Rough figures, taken from calculations and perturbed at random

{"formula": "wurtzite GaN", "case": "Fe on Ga's site next to interstitial N", "xc": "approximate HSE06", "energy of the 0/-1 transition above the valence band top [eV]": 2.5}
{"formula": "Hf0.5Zr0.5O2 in hafnia's polar orthorhombic form, with Hf and Zr in alternate (001) planes", "case": "substitutional Ga on the Hf site and Y substituting for Hf on neighbouring sites", "xc": "approximate HSE06", "E(-1/-2) − E_VBM [eV]": 0.61}
{"formula": "monoclinic ZrO2", "case": "Nb on Zr's site next to interstitial O", "xc": "approximate HSE06", "remark": "Nb_Zr–O_i(+1) is lower with its parts further apart", "energy of the +2/+1 transition above the valence band top [eV]": 0.98}
{"formula": "HfO2", "sg": "Pca21", "case": "nearest-neighbour configuration of the Ti-on-Hf substitution and Sc substituting for Hf", "xc": "approximate HSE06", "E(-2/-3) − E_VBM [eV]": 5.32}
{"formula": "4H-SiC", "sg": "P63mc", "case": "substitutional chlorine on the carbon sublattice", "xc": "approximate HSE06", "0/-1 level, VBM-referenced [eV]": 2.42}
{"formula": "quartz (SiO2)", "sg": "P3221", "case": "As-on-Si substitution adjacent to As at a site normally held by Si", "xc": "approximate HSE06", "remark": "the host may rearrange around As_Si–As_Si(0); the host may rearrange around As_Si–As_Si(-2)", "transition level above valence band (0/-2) [eV]": 5.27}